{"formula": "Pb₂Fe₃", "sg": "#166", "xc": "ML-DFT-r2SCAN", "formation energy [eV/atom]": 0.23}
{"formula": "ZnCaSrSbP", "sg": "#36", "xc": "ML-r2SCAN+rVV10", "estimated band gap E_g [eV]": 0.53}